{"formula": "In3Sr11O4", "sg": "Fm-3m, cubic", "case": "O_In–In_O double antisite, charge: 0", "xc": "ML-r2SCAN meta-GGA", "antisite pair formation energy (nearby sites) [eV]": 3.8}